Surrogate-model predictions

[estimated r2SCAN+rVV10] Mg(0001)/Sc-terminated ScB₂(0001) (remark: this method has passed no lab check, and failed one on pairs that react): work of separation W_sep = 1.93 J/m2